Properties predicted by machine learning

[ML-r2SCAN] InP (110) covered by Zr2Rh: areal energy density of the interface = -0.85 J/m2
[ML-r2SCAN] Sc5Sn3 on SiGe(001): areal energy density of the interface = 0.01 J/m2
[ML-r2SCAN] InGaP2 (110) covered by RuGa: areal energy density of the interface = 0.58 J/m2
[ML-r2SCAN] InP (001) covered by NbC: areal energy density of the interface = 0.65 J/m2
[ML-r2SCAN] TiRe on AlGaN2(0001): areal energy density of the interface = 1.06 J/m2
[ML-r2SCAN] 4H-SiC (000-1) covered by V3Pd: areal energy density of the interface = 1.43 J/m2
[ML-r2SCAN] InAs (001) covered by Ca3Au: areal energy density of the interface = -1.77 J/m2
[ML-r2SCAN] ZnO (000-1) covered by ZrSi2: areal energy density of the interface = -2.94 J/m2
[ML-r2SCAN] ZnTe (110) covered by TaS2: areal energy density of the interface = 0.41 J/m2
[ML-r2SCAN] AlN (000-1) covered by V: areal energy density of the interface = 2.07 J/m2
[ML-r2SCAN] GaN (000-1) covered by TaPd2: areal energy density of the interface = 1.56 J/m2
[ML-r2SCAN] GaP (110) covered by HfMo2: areal energy density of the interface = 0.26 J/m2